ML estimates for known or invented materials (not simulated directly).

We ran ML-DFT-r2SCAN on Li2Al2SiS6 [Fdd2] and found that its r2SCAN-calculated ε_inf is 4.18. When CsP2ClO8 [C2/m] is calculated with ML-DFT-HSE06, the estimated band-gap energy is 4.43 eV. We ran ML-r2SCAN+rVV10 with HSE06 band edges on a Pm-3n Nb3Te(100)/Fd-3m Gd2Ti2O7(100) stack (remark: this method failed a lab check; 4f levels left out) and found that its Schottky barrier height for electrons is 0.51 eV. When NaGd(SO4)2 [C2] is calculated with ML-DFT-r2SCAN, the electronic contribution to the dielectric constant is 2.70. We ran ML-r2SCAN+rVV10 with HSE06 band edges on the W(111)/1L MoS2 contact (remark: this method failed a lab check) and found that its Schottky barrier height for electrons is 0.72 eV. We ran ML-DFT-r2SCAN on Ag2BeSnSe4 [I-4] and found that its low-frequency dielectric constant is 10.9. When LaHfN2 [P4/mmm] is calculated with ML-DFT-r2SCAN, the r2SCAN plasma frequency is 5.46 eV. When In0.875Ga0.125As0.125P0.875/GaAs0.5Sb0.5 on GaAs(110) is calculated with ML-HSE06 + spin-orbit coupling (remark: this method failed a lab check), the valence band offset of In0.875Ga0.125As0.125P0.875 with respect to GaAs0.5Sb0.5 is -0.82 eV. We ran ML-r2SCAN+rVV10 with HSE06 band edges on the point defect V_{Se} in GeSe [Pnma] (Δμ at the growth limit of lowest defect ΔHf) (remark: further charges may be stable) and found that its defect formation energy at mid-gap is 1.90 eV. When the LiNb3O8(1 1 0) surface [C2/c] (from the bulk band edges) is calculated with ML-DFT-HSE06, the VBM depth below vacuum is 9.89 eV. We ran ML-r2SCAN+rVV10 on monolayer antimonene on HfTe2 and found that its Wad (unrelaxed) is 0.22 J/m². We ran ML-HSE06 + spin-orbit coupling on Si0.625Ge0.375/AlAs0.5P0.5 on Si0.5Ge0.5(001) (remark: this method failed a lab check) and found that its conduction band offset of AlAs0.5P0.5 with respect to Si0.625Ge0.375 is -0.01 eV. When MgMn5Co9O24 [P-1] is calculated with ML-r2SCAN+U+rVV10, the electron effective mass is 4.1 mₑ. We ran ML-r2SCAN+rVV10 on a film of P-4m2 AlInP2(100) [zincblende (110)] on P4/nbm BaAl2Te4(100) (remark: this method failed a lab check) and found that its W_sep is 0.38 J/m². We ran ML-DFT-r2SCAN on crystalline RhW on amorphous HfO2 (remark: a learned potential made the glass; this method failed a lab check) and found that its metal gate effective work function is 4.34 eV. When the chalcopyrite-ordered Ga2SbAs(1 1 0) surface is calculated with ML-r2SCAN+rVV10, the VBM depth below vacuum is 4.92 eV.